Predictions of a model fitted to DFT for real and hypothetical materials (not calculations)

ML-r2SCAN+rVV10 gives the neutral phosphorus vacancy in In₂Sr₃P₄ [C2/c] (P-rich chemical potentials) a defect formation energy of 2.4 eV.